Surrogate-model predictions

Task: estimate the ML-r2SCAN+rVV10 result for the bcc Mo(100)/hexagonal Nd(0001) interface.
Answer: work of separation 3.36 J/m²

Task: estimate the ML-r2SCAN+rVV10 result for the monoclinic NbTe$_{2}$(20$\bar{1}$)/rhombohedral BiI$_{3}$(0001) interface (remark: this method failed a lab check: work of separation).
Answer: work of separation 0.22 J/m²

Task: estimate the ML-r2SCAN+rVV10 result for the fcc Au(100)/orthorhombic perovskite SrRuO$_{3}$(010) interface.
Answer: work of separation 1.43 J/m²

Q: What does ML-r2SCAN+rVV10 give for the cubic TaN(100)/tetragonal SrHCl(001) interface (remark: this method failed a lab check: work of separation)?
A: The work of separation is 0.35 J/m².